Estimated by a model fitted to DFT

Task: estimate the surrogate r2SCAN+rVV10 result for the hexagonal Ho (0001)/monoclinic TaTe2 (20-1) interface.
Answer: interface separation energy 1.98 J/m^2